# Machine-learning estimates (not simulated directly)

crystal & space group & theory & remark & result \\
\hline
magnesium metasilicate & Cmcm & ML-DFT (r2SCAN) & - & optical birefringence 0.028 \\
La2Ir4GaGe3 & P-4m2 & ML-DFT (r2SCAN) & - & root mean square (RMS) electron velocity on the Fermi surface 3.98 ×10⁵ m/s \\
Na$_{2}$SnP$_{2}$O$_{7}$ & P$\bar{4}$2$_{1}$m & ML-r2SCAN and HSE06 & - & stiffness coefficient c$_{13}$ 21 GPa \\
SrCr$_{2}$Co$_{2}$Ge$_{3}$ (strontium chromium cobalt germanide) & P4mm & ML-DFT (r2SCAN) & - & energy advantage of parallel spin alignment over the best alternative arrangement -75 meV per magnetic atom \\
intermetallic Zr$_{2}$PdPtGa$_{2}$ & P$\bar{6}$m2 & ML-DFT (r2SCAN) & - & estimated E$_{g}$^SOC 0.00 eV \\
TaIrSi & Pnma & ML-DFT (r2SCAN) & - & electrical resistivity times electron MFP 56.9 ×10⁻¹⁶ Ω m² \\
K$_{2}$MgMo$_{2}$O$_{8}$ (potassium magnesium molybdenum oxide) & P2$_{1}$/m & ML-DFT (r2SCAN) & - & hole–LO-phonon Fröhlich coupling α$_{h}$ 13.2 \\
intermetallic BaIrCu$_{2}$ & R$\bar{3}$m & ML-DFT (r2SCAN) & - & Young's modulus (Y) 70 GPa \\
intermetallic Sr$_{2}$Ca$_{5}$Ni$_{2}$ & Cmce & ML-DFT (r2SCAN) & - & E$_{form}$ (SOC) -0.01 eV/atom \\
GaN(10$\bar{1}$0) with a Pd(001) overlayer & - & ML-r2SCAN+rVV10 & this method failed a lab check & interfacial work of adhesion (bounded above by 2γ of the metal) 2.46 J m-2 \\
Ca6Al2Sn & Immm & ML-DFT (r2SCAN) & - & wavelength of the reflectance dip 531 nm \\
Sc$_{3}$SrH$_{8}$ (scandium strontium hydride) & Pm$\bar{3}$m & ML-DFT (r2SCAN) & - & cohesive energy 3.38 eV/atom \\